Rough figures, taken from calculations and perturbed at random.

Property: energy to move the impurity from the Si₀.₇₅Ge₀.₂₅ interior to the silicon interior; system: N in place of Ge or Si at the interface of Si on Si0.75Ge0.25(001) (1.66×10¹⁴ per cm²) (remark: another sort of site lies lower; the alloy is an ordered stand-in; a nearly equal site gives another shift); approximate HSE06 hybrid DFT value: 0.06 eV.
The approximate r2SCAN meta-GGA result for the solute energy within In₀.₂₅Ga₀.₇₅As referenced to that within GaAs of substitutional Zn on the Ga or In site at the In₀.₂₅Ga₀.₇₅As/GaAs(001) heterointerface (1.56×10¹⁴ per cm²) is about -0.08 eV.
The approximate HSE06 hybrid DFT prediction for the solute energy difference (germanium interior minus silicon interior) of the Na interstitial at the interface between Ge and the Si(111) substrate (1.95×10¹⁴ per cm²) is about -0.16 eV.
The approximate r2SCAN meta-GGA result for the solute energy within In₀.₅Al₀.₅As referenced to that within In₀.₅Ga₀.₅As of Cl_i at the In₀.₅Al₀.₅As/In₀.₅Ga₀.₅As(001) heterointerface (1.44×10¹⁴ per cm²) is about -0.07 eV.
For O as an interstitial at the interface of Ge on Si(111) (1.95×10¹⁴ per cm²), approximate HSE06 hybrid DFT gives the solute energy difference (germanium interior minus silicon interior) as 1.5 eV.
Approximate r2SCAN meta-GGA solute energy within In₀.₂₅Ga₀.₇₅N referenced to that within GaN for substitutional S on the N site at the In₀.₂₅Ga₀.₇₅N/GaN(0001) interface (2.85×10¹⁴ per cm²): about -0.45 eV.
